Estimates for ideal, clean interfaces

## Pm-3m TlBr(110) on Pa-3 MgTe2(110)
estimated r2SCAN+rVV10 results
work of interfacial separation: 0.6 J/m²

## tetragonal Ta2Si(101) on cubic AuZn(100)
estimated r2SCAN+rVV10 results
work of interfacial separation: 3.5 J/m²